Estimated by a model fitted to DFT

{"compound": "Cmcm CaPtO3(001) on Fm-3m NaI(100)", "method": "ML-predicted r²SCAN+rVV10", "work of separation [J/m²]": 0.76}
{"compound": "Pnma HfSi(001) on Cmcm VB(111)", "method": "ML-predicted r²SCAN+rVV10", "work of separation [J/m²]": 3.3}
{"compound": "Pb2O3 (100) [P21/c] deposited on YScO3 (100) [Pnma]", "method": "ML-predicted r²SCAN+rVV10", "work of separation [J/m²]": 1.02}
{"compound": "Zr3AlN (001) [Cmcm] deposited on Ru5Si3 (010) [Pbam]", "method": "ML-predicted r²SCAN+rVV10", "work of separation [J/m²]": 4.17}
{"compound": "TaSi2 (0001) [P6422] deposited on KH (100) [Fm-3m]", "method": "ML-predicted r²SCAN+rVV10", "remark": "this method failed a lab check: work of separation", "work of separation [J/m²]": 1.28}
{"compound": "Ti3AlN (111) [Pm-3m] deposited on AuSn4 (001) [Ccce]", "method": "ML-predicted r²SCAN+rVV10", "work of separation [J/m²]": 2.46}
{"compound": "P63/mmc Ho(10-10) on P63/mmc Tm(10-11)", "method": "ML-predicted r²SCAN+rVV10", "work of separation [J/m²]": 2.31}
{"compound": "R-3m SmSI(0001) on Fm-3m ZrO2(111)", "method": "ML-predicted r²SCAN+rVV10", "work of separation [J/m²]": 0.22}
{"compound": "Au(001) on YB6(111) (calcium hexaboride structure)", "method": "ML-predicted r²SCAN+rVV10", "remark": "this method has passed no lab check, and failed one on pairs that react", "work of separation [J/m²]": 1.97}
{"compound": "Li (110) [Im-3m] deposited on OsSi (110) [P213]", "method": "ML-predicted r²SCAN+rVV10", "remark": "this method failed a lab check: work of separation", "work of separation [J/m²]": 2.66}
{"compound": "AuZn (100) [Pm-3m] deposited on Ti2GaC (0001) [P63/mmc]", "method": "ML-predicted r²SCAN+rVV10", "work of separation [J/m²]": 3.68}
{"compound": "MgPd (100) [Pm-3m] deposited on Cu2GeTe3 (010) [Imm2]", "method": "ML-predicted r²SCAN+rVV10", "work of separation [J/m²]": 1.66}